{"compound": "single-layer h-BN in contact with Co (0001)", "method": "ML-r2SCAN+rVV10", "unrelaxed work of adhesion [J m⁻²]": 0.9}
{"compound": "single-layer MoSe2 in contact with Pd (111)", "method": "ML-r2SCAN+rVV10", "unrelaxed work of adhesion [J m⁻²]": 1.3}
{"compound": "monolayer HfS2 on Ru(10-11)", "method": "ML-r2SCAN+rVV10", "unrelaxed work of adhesion [J m⁻²]": 1.9}
{"compound": "single-layer MoS2 in contact with IrTe2", "method": "ML-r2SCAN+rVV10", "unrelaxed work of adhesion [J m⁻²]": 0.3}
{"compound": "single-layer arsenene in contact with Ta (110)", "method": "ML-r2SCAN+rVV10", "unrelaxed work of adhesion [J m⁻²]": 3.2}
{"compound": "single-layer MoS2 in contact with Pt (110)", "method": "ML-r2SCAN+rVV10", "unrelaxed work of adhesion [J m⁻²]": 1.7}
{"compound": "single-layer WSi2N4 in contact with Ga (010)", "method": "ML-r2SCAN+rVV10", "unrelaxed work of adhesion [J m⁻²]": 0.3}
{"compound": "monolayer ZrSe2 on W(111)", "method": "ML-r2SCAN+rVV10", "unrelaxed work of adhesion [J m⁻²]": 2.0}
{"compound": "monolayer WS2 on Nb2CS2", "method": "ML-r2SCAN+rVV10", "unrelaxed work of adhesion [J m⁻²]": 0.3}
{"compound": "single-layer BiOBr in contact with Pd (100)", "method": "ML-r2SCAN+rVV10", "unrelaxed work of adhesion [J m⁻²]": 0.8}
{"compound": "single-layer phosphorene in contact with TaN (110)", "method": "ML-r2SCAN+rVV10", "unrelaxed work of adhesion [J m⁻²]": 3.2}
{"compound": "monolayer MoSe2 on Pt(100)", "method": "ML-r2SCAN+rVV10", "unrelaxed work of adhesion [J m⁻²]": 1.4}